ML-DFT-r2SCAN gives ZnBeGe2N4 (P4/mbm, tetragonal) an ε(0) of 10.
ML-r2SCAN+U and HSE06 gives CaLa2Fe2PtF18 (R3, rhombohedral) an ε(0) of 8.
ML-DFT-r2SCAN predicts that BeZn2S3 (Imm2, orthorhombic) has an ε(0) of 8.
ML-DFT-r2SCAN gives NaRhTe2 (P-3m1) an ε(0) of 18.
ML-r2SCAN and r2SCAN+rVV10 gives BaCuAlTe2Se (Cmcm) an ε(0) of 14.
ML-DFT-r2SCAN gives SmScSeS2 (Pna2_1, orthorhombic) an ε(0) of 21.
ML-DFT-r2SCAN predicts that MgIn2SiN4 (P2_1/c, monoclinic) has an ε(0) of 11.
ML-r2SCANh predicts that Cu2CdSiSe3S (Cm, monoclinic) has an ε(0) of 10.
ML-DFT-HSE06 gives Sr7Mg5Si8O28 (P1) an ε(0) of 9.
ML-DFT-r2SCAN gives Sr5Mg3SiSO9 (P1) an ε(0) of 14.
ML-r2SCAN+U and HSE06 predicts that Sb3MnO7 (Pm) has an ε(0) of 18.
ML-r2SCAN+rVV10 predicts that CsY2AsTe2 (P-3m1, trigonal) has an ε(0) of 16.
ML-DFT-r2SCAN gives Na6Lu8O12(O2)3 (P21/c) an ε(0) of 12.
ML-DFT-r2SCAN gives Y6LuBiO12 (P21/m) an ε(0) of 20.
ML-DFT-r2SCAN predicts that Ag3SbAs2S6 (P42/mnm) has an ε(0) of 19.
ML-r2SCAN and HSE06 gives Eu2(BeN2)Cl2 (C2/m, monoclinic) an ε(0) of 11.